Estimated by a model fitted to DFT

Crystal, Symmetry, System, Functional, Remark, Result
hexagonal La2O3, -, one Sb atom in place of a host La atom as a nearest neighbour of Cu at a site normally held by La, ML-HSE06, shallow levels aren't counted, E(-2/-4) − E_VBM 4.37 eV
cubic In2O3, -, Ga_In-Mn_In complex, ML-HSE06, -, binding energy with pair and constituents neutral 0.01 eV
diamond cubic Si, Fd-3m, 1NN complex of As substituting for Si with an interstitial Mn atom, ML-estimated HSE06, -, E_B (neutral) 0.36 eV
wurtzite GaN, -, Sr at a Ga site beside an As atom occupying a N site, ML-estimated HSE06, -, energy gain upon As_N(0) + Sr_Ga(0) → As_N–Sr_Ga(0) 0.32 eV
bulk 2H-WSe2, -, La at a site normally held by W directly beside substitutional N on the Se site, ML-estimated HSE06, -, binding energy of the complex formed via La_W(-1) + N_Se(-1) → La_W–N_Se(-2) 0.18 eV
bixbyite Y2O3, -, Ge at a site normally held by Y and Cl at a site normally held by O on neighbouring sites, surrogate HSE06, -, binding energy (positive if they attract) (Cl_O(+3) + Ge_Y(+1) → Cl_O–Ge_Y(+4)) 0.59 eV
rutile GeO2, P42/mnm, As replacing a Ge atom paired with P substituting for O, ML-estimated HSE06, -, stabilization energy of the pair in As_Ge(+1) + P_O(-1) → As_Ge–P_O(0) 1.12 eV
β-Ga2O3, -, Be interstitial directly beside a single Ni interstitial, ML-predicted HSE06, shallow levels aren't counted, +2/0 ionization level above the VBM 3.98 eV
α-quartz SiO2, P3221, Fe on Si's site next to a vacancy of Si, ML-estimated HSE06, -, binding energy of the neutral pair 1.69 eV
monoclinic HfO2, -, -2 state of mobile interstitial Te, ML-estimated r2SCAN, -, rate-limiting migration barrier 2.07 eV
"Hf0.5Zr0.5O2 in hafnia's polar orthorhombic form, with Hf and Zr in alternate (001) planes", -, In on the Hf site next to a N atom at an interstitial site, ML-predicted HSE06, shallow levels aren't counted, ε(0/-2) above the valence band maximum 2.8 eV
Cu2O, Pn-3m, Cl on O's site next to Hf on Cu's site, ML-predicted HSE06, shallow levels aren't counted, +2/0 level below the conduction band minimum 1.47 eV
zinc-blende GaAs, -, B occupying one Ga site directly beside Al substituting for Ga, surrogate HSE06, -, binding energy when E_F lies at mid-gap -0.02 eV
fluorite CaF2, -, first-neighbour pair formed by C on the Ca sublattice and N at an interstitial site, ML-estimated HSE06, -, "complex binding energy, C_Ca(+2) + N_i(+3) → C_Ca–N_i(+5) -0.01 eV"
h-BN, P63/mmc, K on B's site next to N on B's site, ML-HSE06, shallow levels aren't counted, -1/-2 level relative to the VBM 4.04 eV
bulk 2H-MoS2, -, H_i-O_i pair, surrogate HSE06, -, binding energy (positive if they attract) (between neutral defects) 0.31 eV
W, Im-3m, "Na migration by the vacancy mechanism, bcc, on W's site, paired with a vacancy of W", ML-estimated r2SCAN, -, migration barrier 2.07 eV
ZnTe, F-43m, "Zn-site Be with an adjacent Zn vacancy in charge state -2, zinc-blende", surrogate r2SCAN, -, energy barrier for diffusion (excluding formation) 1.48 eV
α-Al2O3, -, C atom occupying an Al site next to a Fe atom at an interstitial site, ML-HSE06, shallow levels aren't counted, "+2/+1 level, VBM-referenced 3.38 eV"
wurtzite AlN, -, 1NN complex of a single H interstitial with substitutional Re on the Al site, estimated HSE06, -, binding energy (positive if they attract) (Re_Al(0) + H_i(+1) → Re_Al–H_i(+1)) 1.44 eV
germanium, -, nearest-neighbor pair of substitutional Pt on the Ge sublattice and a Bi atom occupying a Ge site, ML-HSE06, -, binding energy (positive if they attract) (Fermi level at mid-gap) 0.4 eV
cubic diamond (C), -, O substituting for C adjacent to Br occupying one C site, ML-estimated HSE06, -, complex binding energy with E_F at the valence band's top 1.31 eV
zinc-blende InP, -, La substituting for In next to a Cr atom at an interstitial site, ML-predicted HSE06, -, neutral-state association energy 0.16 eV
monoclinic ZrO2, P21/c, Mg in place of one Zr atom paired with a Cr_i interstitial, estimated HSE06, -, binding energy of the neutral pair 5.64 eV